Machine-learning estimates, not calculations

tetragonal FeNi (001) on top of cubic TmMg (110)
functional: estimated r²SCAN+rVV10
work of separation: 3.1 J/m²

cubic SrHg (110) on top of orthorhombic FeSe$_{2}$ (001)
functional: estimated r²SCAN+rVV10
remark: this method failed a lab check: work of separation
work of separation: 1.68 J/m²

Pm-3m MgPd(110) on Fm-3m ZrN(100)
functional: estimated r²SCAN+rVV10
work of separation: 1.83 J/m²

monoclinic TiS$_{3}$ (001) on top of cubic Na$_{2}$Se (111)
functional: estimated r²SCAN+rVV10
work of separation: 0.29 J/m²